Surrogate-model predictions

AlAs(110) [F-43m] with an Ag(100) [Fm-3m] overlayer was studied in surrogate r2SCAN+rVV10 (remark: this method failed a lab check: work of separation), where its separation work equals 1.16 J/m².
Within surrogate r2SCAN+rVV10, NbBO4(100) [I41/amd] with a K3Sb(10-10) [P63/mmc] overlayer is found to have a separation work of 0.67 J/m².
Within surrogate r2SCAN+rVV10, Cu3Ge(001) [Pmmn] with an Au(111) [Fm-3m] overlayer is found to have a separation work of 2.38 J/m².
Within surrogate r2SCAN+rVV10, ZrIr3(100) [Pm-3m] with a PtSn(10-11) [P63/mmc] overlayer is found to have a separation work of 3.61 J/m².
NiB(010) [Cmcm] with a Pt(110) [Fm-3m] overlayer was studied in surrogate r2SCAN+rVV10, where its separation work equals 4.32 J/m².
R-3m KHoS2(0001) on F-43m AlAs(111)A was studied in surrogate r2SCAN+rVV10, where its separation work equals 0.34 J/m².
Within surrogate r2SCAN+rVV10, Rb2PtCl6(110) [Fm-3m] with a Bi2Ir2O7(110) [Fd-3m] overlayer (remark: this method failed a lab check: work of separation) is found to have a separation work of 0.78 J/m².
Within surrogate r2SCAN+rVV10, Rh(100) [Fm-3m] with a Hf3Si2(110) [P4/mbm] overlayer is found to have a separation work of 6.04 J/m².
R-3m PdCoO2(0001) on Cmcm Ca3VN3(010) was studied in surrogate r2SCAN+rVV10 (remark: this method failed a lab check: work of separation), where its separation work equals 3.29 J/m².
WC(11-20) [P-6m2] with a Ta3Al2C(110) [P4132] overlayer was studied in surrogate r2SCAN+rVV10, where its separation work equals 4.62 J/m².
CuGaSe2(110) [I-42d] with a TiB2(0001) [P6/mmm] overlayer was studied in surrogate r2SCAN+rVV10 (remark: this method failed a lab check: work of separation), where its separation work equals 3.15 J/m².
Within surrogate r2SCAN+rVV10, NdCd(100) [Pm-3m] with a ZrW2(100) [Fd-3m] overlayer is found to have a separation work of 3.86 J/m².
Within surrogate r2SCAN+rVV10, AlInN2(010) [Pmc21] [wurtzite (10-10)] with a BaSrTi2O6(110) [I4mm] [perovskite (100)] overlayer is found to have a separation work of 1.42 J/m².
YGa2(0001) [P6/mmm] with a TiAlN2(001) [P4/mmm] [rock salt (100)] overlayer was studied in surrogate r2SCAN+rVV10, where its separation work equals 2.13 J/m².
Within surrogate r2SCAN+rVV10, YSF(0001) [P63/mmc] with a HfS2(0001) [P-3m1] overlayer is found to have a separation work of 0.23 J/m².
Ta5B6(010) [Cmmm] with a NbAs(103) [I41md] overlayer was studied in surrogate r2SCAN+rVV10, where its separation work equals 2.86 J/m².
P63/mmc Os(0001) on P6/mmm YSi2(10-10) was studied in surrogate r2SCAN+rVV10, where its separation work equals 3.93 J/m².
Cmcm NiB(110) on I-43d Y2C3(110) was studied in surrogate r2SCAN+rVV10, where its separation work equals 3.27 J/m².
Im-3m W(110) on Fm-3m ScB12(111) was studied in surrogate r2SCAN+rVV10, where its separation work equals 6.69 J/m².
Within surrogate r2SCAN+rVV10, YbSi2(10-11) [P6/mmm] with a Zr5Si3(10-10) [P63/mcm] overlayer is found to have a separation work of 2.75 J/m².
Ge(100) [Fd-3m] with an AuZn(100) [Pm-3m] overlayer was studied in surrogate r2SCAN+rVV10 (remark: this method failed a lab check: work of separation), where its separation work equals 1.98 J/m².
Within surrogate r2SCAN+rVV10, Fd-3m Bi2Ru2O7(111) on R-3m PdCoO2(0001) is found to have a separation work of 3.06 J/m².
Pnma TiSi(001) on Fm-3m Rb2O(110) was studied in surrogate r2SCAN+rVV10 (remark: this method failed a lab check: work of separation), where its separation work equals 1.54 J/m².
Within surrogate r2SCAN+rVV10, Ag(001) on KCl(110) (remark: this method failed a lab check: a work of adhesion's change between two substrates) is found to have an ideal work of separation (W_sep) of 0.44 J/m².